{"compound": "LiKGeF₆", "space_group": "No. 62", "method": "ML-r2SCAN shifted to the HSE06 gap", "Abbe number": 115}
{"compound": "samarium thorium nitride Sm₂Th₃N₆", "space_group": "No. 12", "method": "ML-DFT-r2SCAN", "remark": "4f moments left out", "net magnetization [μB/atom]": 0.000}
{"compound": "Ca-La-Y-Pd compound CaLa₂YPd", "space_group": "No. 123", "method": "ML-DFT-r2SCAN", "imaginary dielectric function ε2 (interband only) at 1.5 eV": 21.5}
{"compound": "CoSi₃Ru₅Rh₆", "space_group": "No. 123", "method": "ML-DFT-r2SCAN", "max. atomic-sphere spin moment ms [Bohr magnetons]": 2.18}
{"compound": "Hf6CO2B3", "space_group": "C2/m", "method": "ML-DFT-r2SCAN", "cell volume per atom [Å³ per atom]": 12.7}
{"compound": "CaY2Pd3", "space_group": "P4/mmm", "method": "ML-DFT-r2SCAN", "bare conduction-electron plasma energy Ep [eV]": 5.75}
{"compound": "C₁₅H₁₈ClNO", "space_group": "No. 2", "method": "ML-DFT-HSE06", "bandgap calculated with spin–orbit coupling (SOC) [eV]": 4.37}
{"compound": "LaS₂Bi₃", "space_group": "No. 164", "method": "ML-r2SCAN+rVV10", "average interband contribution to Im(ε) in the 800–2500 nm range": 20.3}